Surrogate-model predictions

Crystal & Functional & Remark & Result \\
\hline
Fm-3m Pb(111) on Pnma PtSi(100) & ML-estimated r²SCAN+rVV10 & - & work of separation per unit area 1.91 J/m^2 \\
cubic ScAl$_{3}$(100)/tetragonal CoPt(100) interface & ML-estimated r²SCAN+rVV10 & - & work of separation per unit area 4.4 J/m^2 \\
tetragonal LaCuOSe(102)/tetragonal AgLaOS(102) interface & ML-estimated r²SCAN+rVV10 & - & work of separation per unit area 1.59 J/m^2 \\
tetragonal PdHg(111)/orthorhombic Ba$_{2}$PdF$_{6}$(100) interface & ML-estimated r²SCAN+rVV10 & this method failed a lab check: work of separation & work of separation per unit area 0.61 J/m^2 \\
Mg(0001) on PtSi(210) (MnP structure) & ML-estimated r²SCAN+rVV10 & this method has passed no lab check, and failed one on pairs that react & interface separation energy 2.23 J/m^2 \\
cubic ScAl$_{3}$(110)/orthorhombic InGaN$_{2}$(100) [wurtzite (11-20)] interface & ML-estimated r²SCAN+rVV10 & this method failed a lab check: work of separation & work of separation per unit area 2.41 J/m^2 \\
monoclinic ZnAs$_{2}$(100)/orthorhombic CoAsS(010) interface & ML-estimated r²SCAN+rVV10 & - & work of separation per unit area 0.97 J/m^2 \\
cubic MgAu(100)/orthorhombic inverse perovskite Sr$_{3}$SiO(010) interface & ML-estimated r²SCAN+rVV10 & this method failed a lab check: work of separation & work of separation per unit area 1.23 J/m^2 \\